Properties predicted by machine learning for known or invented materials:

Compound  Space group  Functional  Remark  μ_0M_s [T]
Ru3Dy2Si4  Cmcm  ML-DFT (r2SCAN)  4f moments left out  0.022
PdCr17CoAs10  P2_12_12_1  ML-DFT (r2SCAN)  -  0.023